| Formula | Symmetry | Method | Estimated smallest direct band-gap energy Eg,dir [eV] |
|---|---|---|---|
| N22H10F6 | P-1 | ML-r2SCAN+rVV10 | 3.29 |
| NbNS | Cm | ML-HSE06 | 1.59 |
| YNa2KI6 | R3 | ML-HSE06 | 4.56 |
| Ag2CuVF7 | Pnma | ML-r2SCAN+U | 0.84 |
| K4Rb2U3Fe6O18 | Cmmm | ML-HSE06 | 1.94 |
| Si4O7S | P-1 | ML-r2SCAN+rVV10 | 4.94 |
| Ag4GeS4 | C2 | ML-HSE06 | 1.57 |
| YOI (yttrium oxyiodide) | P4/nmm | ML-HSE06 | 4.66 |
| SnCuGeS3 | Pnma | ML-revTPSS | 0.51 |
| CsGeSn3 | Cc | ML-r2SCAN | 0.62 |
| Ga2Ge2S7 | Cmc2_1 | ML-r2SCAN | 2.29 |
| Rb2Ca2US6 | C2/m | ML-r2SCAN+rVV10 | 1.38 |